# Estimates from a network trained on simulations for known or invented materials (not simulated directly)

RbZn2(HAsO4)(AsO4) (P-1), Rb vacancy
functional: ML-HSE06
remark: further charges may be stable
ε(0/-1) − Ev: 0.77 eV

ordered InAs0.25P0.75 (Amm2, #38), Sc-for-P substitution
functional: ML-HSE06
remark: further charges may be stable
ε(0/-1) − Ev: 0.70 eV

columbite-type magnesium niobate, N-for-O substitution
functional: ML-HSE06
remark: further charges may be stable
ε(0/-1) − Ev: 2.04 eV

ZnHoCsTe3 (Cmcm, #63), Ag-for-Zn substitution
functional: ML-r2SCAN+rVV10 with HSE06 band edges
remark: further charges may be stable; 4f levels left out
ε(0/-1) − Ev: 0.16 eV

zirconia (ZrO2) (P2_1/c, #14), N-for-O substitution
functional: ML-HSE06
remark: further charges may be stable
ε(0/-1) − Ev: 2.02 eV

chalcopyrite magnesium germanium arsenide, Li-for-Mg substitution
functional: ML-HSE06
remark: further charges may be stable
ε(0/-1) − Ev: 0.01 eV

silicon nitride (Si3N4) (Fd-3m, #227), As-for-N substitution
functional: ML-r2SCAN with HSE06 band edges
remark: further charges may be stable
ε(0/-1) − Ev: 4.36 eV

CdCu2GeTe2Se2 (P2_1, #4), I-for-Se substitution
functional: ML-r2SCAN+rVV10 with HSE06 band edges
remark: further charges may be stable
ε(0/-1) − Ev: 0.80 eV